Estimates from a network trained on simulations for materials that may not exist:

ML-r2SCAN+rVV10 with HSE06 band edges gives orthorhombic GeS(100) contacted by delafossite PtCoO2(01-12), fit 2 (remark: this method failed a lab check) an electron injection barrier of 0.90 eV.

ML-r2SCAN+rVV10 with HSE06 band edges predicts that rhombohedral CuAlO2(01-12) contacted by orthorhombic Mo2C(010) (remark: this method failed a lab check) has an electron injection barrier of 1.64 eV.